Crystal & Space group & System & Functional & Ionization energy [eV] \\
\hline
TiSnO4(11-1) slab & P2/c, No. 13 & from the bulk band edges & ML-HSE06 hybrid DFT & 8.64 \\
AgCuSe(203) slab & Cm, No. 8 & from the bulk band edges & ML-r2SCAN+rVV10 & 4.98 \\
ZrSi2O6 & C2/c & (11-1) surface, from the bulk band edges & ML-HSE06 hybrid DFT & 9.58 \\
SrSnMoO6 & P312 & (2-1-14) surface, from the bulk band edges & ML-HSE06 hybrid DFT & 8.33 \\